In place of calculations or measurements, all entries below give a machine-learned model's estimate of what the named method would yield. Some random noise has been added.

The table lists the ML-estimated r2SCAN dopant segregation energy (best interface site relative to the semiconductor interior, negative if the interface is preferred) for the B_Si substitutional defect located at the Si(111)/ReSi (relaxed from COD 4124670) boundary (remark: an idealized interface) as -0.29 eV.
In this work, the solute segregation energy (energy with the dopant at its preferred interface site less that with it in the semiconductor) for Yb on Si(111) with an interstitial Hf atom at the interface (remark: an idealized interface) at the ML-estimated r2SCAN level is about -1.80 eV.
Note on a single Zn interstitial bound to the vacancy-centred B3V cluster in germanium (remark: all defects neutral): stepwise interstitial binding energy with ML-estimated HSE06 is 4.46 eV.
Turning to the vanadium interstitial at the interface of SiGe(001) with an overlayer of La5Si3 (remark: an idealized interface), the ML-estimated r2SCAN interface segregation energy (referenced to the dopant inside the semiconductor, negative if the best interface site attracts it) amounts to about -1.53 eV.
With ML-estimated HSE06, the neutral binding energy (referenced to the two isolated neutral defects, positive if pairing is favoured) for a pair of adjacent defects in germanium comprising La on the Ge sublattice and the Fe-on-Ge substitution is about 1.71 eV.
Evaluating the impurity-modified work of separation for V(110)/paratellurite-type TeO2(101) with F at 1/4 monolayer coverage between film and substrate (remark: this method failed a lab check: a work of adhesion's change between two substrates) with ML-estimated r2SCAN+rVV10 gives 4.1 J/m².
For an empty Ge lattice site with substitutional W on the Ge site as its nearest neighbour in SiGe (F-43m), the ML-estimated HSE06 complex binding energy (sum of the two neutral formation energies minus that of the neutral pair) is 2.4 eV.
Next is a single Cu atom replacing Ga and one Au atom in an interstitial position side by side in wurtzite GaN, where ML-estimated HSE06 puts the neutral complex binding energy at about 2.85 eV.
Within the ML-estimated r2SCAN+rVV10 approximation, the film-substrate work of separation (including relaxation, with the impurity remaining on the surface where it is more stable) for Sn(100) in contact with GaN(10-10) (wurtzite structure) across an interface containing H impurities at 4.3e14 cm⁻² (remark: this method failed its lab check) takes the value 1.0 J/m2.
Based on ML-estimated HSE06, the defect binding energy (pair and separate parts all uncharged, positive means bound) for a complex of an extra Ni atom between lattice sites and Sr on a host lattice site at nearest-neighbour separation in silicon is estimated at 2.3 eV.
ML-estimated r2SCAN+rVV10 puts the relaxed adhesion energy (work per area to split the interface, minimized over which surface keeps the impurity) for the Nb(110)/TiO2-ended BaTiO3(001) (cubic perovskite structure) interface with S impurities at 1.3e15 cm⁻² (remark: this method failed a lab check: a work of adhesion's change between two substrates) at 0.5 J/m2.
The table lists the ML-estimated HSE06 neutral-state binding energy for a pair of adjacent defects in GaN (P63mc) comprising the O-on-N substitution and a single Al interstitial as about 0.5 eV.
The ML-estimated HSE06 value of the pair binding strength (energy by which the neutral pair lies below its separate neutral constituents) for monolayer MoS2 containing Fe at a site normally held by Mo and Mg on the Mo sublattice as nearest neighbours is 0.8 eV.
For Ge containing interstitial Pt attached to a vacancy whose nearest neighbours include one Ga (remark: all defects neutral), ML-estimated HSE06 gives the interstitial trapping energy as about 4.3 eV.
ML-estimated r2SCAN puts the segregation energy (dopant energy at the best interface site minus that inside the semiconductor) for a single N interstitial in the interfacial region of amorphous Al2Ti2O7/Si(001) (remark: an idealized interface; a learned potential made the glass) at -0.70 eV.
According to ML-estimated HSE06, the binding energy (separated minus paired, all defects neutral) for a single W interstitial in the first coordination shell of substitutional W on the Ge site in quartz-type GeO2 equals 2.5 eV.
